Task: estimate the ML-DFT (r2SCAN) result for Hf5FeGe3Pd19 (Pm).
Answer: dielectric loss factor ε″ at 633 nm wavelength 24.8

Q: What does ML-r2SCAN+rVV10 give for BaTiO3(110) [P4mm] with a CaMoO4(001) [I41/a] overlayer, coincidence cell 2?
A: The interface dipole is 0.20 eV.

Task: estimate the ML-DFT (r2SCAN) result for VSnSb (P4/mbm).
Answer: absolute spin polarisation at the Fermi level 0.3 %

Task: estimate the ML-DFT (r2SCAN) result for YTi7Al10Co3Pd (R3m).
Answer: reflectivity at 550 nm 53.6 %